Estimates for ideal, clean interfaces

With estimated r²SCAN+rVV10, we obtain for the yttrium(0001)/B-terminated yttrium diboride (0001) interface (remark: this method has passed no lab check, and failed one on pairs that react) a work of interfacial separation per unit area of 5.3 J m-2.
With estimated r²SCAN+rVV10, we obtain for Zr5Te4(100) on a niobium-tin(100) substrate an interface separation energy of 1.5 J m-2.
Calculations on Ta2AlC(0001) on a tetrairon nitride (111) substrate with estimated r²SCAN+rVV10 yield an interface separation energy of 5.4 J m-2.
With estimated r²SCAN+rVV10, we obtain for P63/mcm Hf5Al3N(10-10) on I4/mcm Mo2B(001) an interface separation energy of 4.4 J m-2.
Calculations on Fm-3m Al(110) on P-3m1 Co2AlSi2(01-11) with estimated r²SCAN+rVV10 yield an interface separation energy of 2.5 J m-2.
Calculations on rubidium bromide (110) on a ruthenium diantimonide (101) substrate with estimated r²SCAN+rVV10 yield an interface separation energy of 0.4 J m-2.
Calculations on Fm-3m YH2(110) on I4/mcm Co2B(110) with estimated r²SCAN+rVV10 yield an interface separation energy of 3.3 J m-2.
With estimated r²SCAN+rVV10, we obtain for InGaO3(10-10) on a HgCdO2(010) substrate an interface separation energy of 1 J m-2.